Estimates, from a fitted model

For each compound: ML-estimated volume per atom [Å³]; ML-estimated maximum zone-centre phonon frequency [cm-1]; ML-estimated Vickers hardness H_V [HV]; ML-estimated enthalpy of formation [eV/atom]; ML-estimated bulk modulus [gigapascals]
Li2TiGe3O9 11.25, 897, 709, -2.31, 90
SmH18Cl3O9 10.52, 3427, 73, -1.27, 23.7
SrNdScO4 14.17, 655, 789, -3.68, 134
NdAsS 22.2, 282, 334, -1.74, 87
NaSi2BO6 11.03, 1313, 950, -2.94, 83
Ca2N3Ta 15.39, 852, 823, -1.42, 96
Ca2.7In0.3SbAs 28.6, 242, 334, -1.14, 42.6
VP2O10 14.78, 1334, 409, -1.84, 16.7
Ir3Te8 24.5, 204, 396, -0.34, 92
Li2ZrTe3 25.4, 289, 146, -1.10, 30.7
Pr2Ga9Ru5 16.54, 282, 635, -0.54, 137
Cu2SiTa2Li10O14 9.24, 894, 726, -2.45, 104
Nd7YP2O17 14.27, 905, 758, -3.64, 136
CdTl 25.0, 81.5, 25.9, -0.01, 37.1
Rb2Sn3OH12 16.35, 2063, 109, -0.17, 10.7
N7H12Sb 9.10, 3385, 90, -0.09, 13.6
Ti3Sn 17.93, 283, 627, -0.38, 111
HfNiGa 15.41, 255, 822, -0.67, 161
Fe3WC14S1.6Se0.4O14 16.77, 1991, 397, -0.76, 26.4
K3GdP2S8 26.2, 600, 154, -1.27, 22.1
CLi8B9N2O 8.98, 1498, 979, -0.80, 80
SrLiAlN2 12.53, 716, 933, -1.14, 107
tetragonal Na5CoPO2 (space group P4/mmm) 18.57, 612, 269, -1.15, 35.7
Cs10Ge2S9 36.5, 398, 109, -1.28, 15.7